Machine-learning estimates for materials that may not exist

film of Zr2Si on diamond(111) by ML-r2SCAN with HSE06 band edges (remark: this method failed a lab check) => E_c − E_F at the interface 4.05 eV
amorphous Al0.8B0.2O1.5 on top of InP by ML-r2SCAN with hybrid band edges (remark: a learned potential made the glass; this method failed a lab check) => conduction band offset (barrier for electrons) 3.30 eV
C2/c CaAl4O7(11-1) on P42/mnm MnF2(100) by ML-r2SCAN+rVV10 (remark: this method failed a lab check) => work of separation (WoS) 1.41 J/m²
monoclinic AgBiO2 (C2/m) by ML-DFT (r2SCAN) => optical dielectric constant 5.72
Mo(110) on ZrO2(001) (tetragonal zirconia structure) by ML-r2SCAN+rVV10 with HSE06 band edges => E_c − E_F at the interface 1.28 eV
orthorhombic Zr3Rh4Ge4 (Immm), (011)-oriented surface by ML-DFT (r2SCAN) => E_vac − E_F 3.84 eV
orthorhombic RbAgBr2 (Cmcm) by ML-r2SCAN+rVV10 => estimated E_g 2.32 eV
monoclinic BaSrGdNbO6 (Pm) by ML-DFT (r2SCAN) => static dielectric constant ε_0 39.0
monoclinic SrMgCrF7 (P2/c), (001)-oriented surface, from the bulk band edges by ML-hybrid DFT (HSE06) => VBM depth below vacuum 8.13 eV
hexagonal YPtSr (P-62m), (11-21)-oriented surface by ML-RPBE => DFT-RPBE adsorption energy E_ads of O -2.84 eV
a-La64W30Fe6 by ML-DFT (r2SCAN) (remark: a learned potential made the glass; the modulus is about 15% above a fully relaxed glass's) => modulus of elasticity 36.6 GPa
single-layer HfSe2/Y(0001) by ML-r2SCAN+rVV10 => unrelaxed work of separation W_sep 2.13 J/m²
AlxGa1−xAs (x = 0.0625)/In0.4375Al0.0625Ga0.5P heterojunction grown on GaAs(001) by ML-HSE06 with spin–orbit coupling (remark: this method failed a lab check) => electron barrier from Al0.0625Ga0.9375As into In0.4375Al0.0625Ga0.5P 0.22 eV
tetragonal SrSm2In2O7 (P4_2/mnm) by ML-DFT (r2SCAN) => average electron effective mass 0.40 m₀
monoclinic ZrTiTe4 (C2/m), (20-1)-oriented surface by ML-r2SCAN+rVV10 => surface energy per unit area 0.21 J/m²
film of HfGa3 on SiGe(001) by ML-r2SCAN with HSE06 band edges (remark: this method failed a lab check) => E_c − E_F at the interface 0.54 eV